Estimated by a model fitted to DFT

estimated HSE06 gives a zinc–gallium defect pair (Zn_Si–Ga_Si) in orthorhombic Si2N2O (disilicon dinitride oxide) (space group No. 36) (remark: shallow levels aren't counted) a (-/0) defect level above the top of the valence band of 1.02 eV. ML-predicted HSE06 gives Ba on Zr's site next to W on Zr's site in monoclinic ZrO2 (space group P21/c) (remark: shallow levels aren't counted) a (2-/-) defect level above the top of the valence band of 3.99 eV. ML-predicted HSE06 gives an antimony–sulfur defect pair (Sb_Si–S_C) in 4H-silicon carbide (space group No. 186) an Eb for S_C[0] + Sb_Si[+] → (S_C-Sb_Si)[+] (energy released on pairing) of 0.63 eV. surrogate r²SCAN predicts that P migration by the vacancy mechanism in Al2O3 (space group C2/m) (θ-phase, on Al's site, paired with a vacancy of Al, charge -1) has a migration barrier of 3.59 eV. estimated HSE06 predicts that a sulfur–beryllium defect pair (S_Si–Be_Si) in Si (silicon) has an Eb for Be_Si[2-] + S_Si[2+] → (Be_Si-S_Si)[0] (energy released on pairing) of 2.2 eV. ML-estimated HSE06 gives a silicon–oxygen defect pair (Si_i–O_i) in zinc-blende SiGe (an ordered alloy) an Eb for O_i[0] + Si_i[2+] → (O_i-Si_i)[2+] (energy released on pairing) of 0.96 eV. ML-predicted HSE06 gives a zirconium–oxygen defect pair (Zr_Ga–O_N) in GaN (gallium nitride) an Eb for O_N[+] + Zr_Ga[+] + 2 e⁻ → (O_N-Zr_Ga)[0] (energy released on pairing) of -0.15 eV. ML-r²SCAN gives migration of the Te_F–V_F pair in cubic CaF2 (calcium fluoride) (space group No. 225) (fluorite-type, doubly negative) a migration barrier of 3.56 eV.